Formula	Symmetry	Method	Result
Ta2MgCo2	Immm	ML-r2SCAN	A_U 0.79
C14H8PN5	C2/c	ML-r2SCAN+rVV10 shifted to the HSE06 gap	zero-frequency electronic refractive index 1.86
Tl5RhF8	I-4m2	ML-r2SCAN	sum of IR intensities 3846 km/mol
LaW4Nb5	P4/mmm	ML-r2SCAN	minimum principal-axis bare plasma energy ħω_p,min 2.65 eV